README: all listed values are machine-learned estimates of what the stated method would give and should not be cited as calculations or measurements. Some random noise has been added.

Within the ML-predicted r2SCAN approximation, the interface segregation energy (referenced to the dopant inside the semiconductor, negative if the best interface site attracts it) for a single S interstitial located at the SiGe(001)/V5Si3 (relaxed from COD 1539602) boundary (remark: an idealized interface) takes the value -3.45 eV.
Method: ML-predicted r2SCAN; property: bulk-to-interface segregation energy; structure: one Nb atom in an interstitial position where V3Si meets SiGe(001) (remark: an idealized interface); value: about -2.5 eV.
For the interface segregation energy for Y5Ge3 on Ge(111) with a substitutional Se atom at the interface (remark: an idealized interface), the ML-predicted r2SCAN value is -3.7 eV.
Our ML-predicted r2SCAN estimate of the interface segregation energy (lowest-energy interface site minus semiconductor bulk site) for Ga on a host lattice site in the interfacial region of Hf3Ge2/Si(001) (remark: an idealized interface) is -0.8 eV.
According to ML-predicted r2SCAN, the bulk-to-interface segregation energy for a single Pd interstitial at the plane of contact between Ir and Si(111) (remark: an idealized interface) equals -1.75 eV.
Entry for interstitial Ti at the interface of Ti3Sb on Si(001) (remark: an idealized interface): ML-predicted r2SCAN best-site segregation energy (interface minus semiconductor interior) = -2.0 eV.
Q: What is the ML-predicted r2SCAN bulk-to-interface transfer energy (dopant energy at the best interface site minus that in the semiconductor) for a single N interstitial placed at the amorphous Tm0.7Al0.3O0.91N0.39-on-SiGe3(001) interface (remark: an idealized interface; a learned potential made the glass)? A: 0.2 eV.
The ML-predicted r2SCAN data give the segregation energy (negative when the best interface site is more stable than a site inside the semiconductor) for Te substituting for Ge at the interface that Ge(001) forms with amorphous Al2Si2O7 (remark: an idealized interface; a learned potential made the glass) as -2.47 eV.
The segregation energy that ML-predicted r2SCAN assigns to one Zn atom in place of a host Si atom located at the SiGe3(001)/amorphous SiO2 boundary (remark: an idealized interface; a learned potential made the glass) is -0.1 eV.
With the ML-predicted r2SCAN functional, the segregation energy (best interface site versus semiconductor bulk, negative values favour pile-up) for the P-on-Si substitution at the plane of contact between FeCo2Si and Si(110) (remark: an idealized interface) works out to -0.7 eV.
For reference, the ML-predicted r2SCAN interface segregation energy for one Sb atom in place of a host Si atom in the interfacial region of ZrPt3/SiGe(110) (remark: an idealized interface) is -1.2 eV.
We report the ML-predicted r2SCAN dopant segregation energy (positive if the dopant prefers the semiconductor interior to every interface site) for an extra Zn atom between lattice sites sitting between the LaSe (relaxed from COD 1539378) film and the Si(111) surface (remark: an idealized interface) as -2.1 eV.
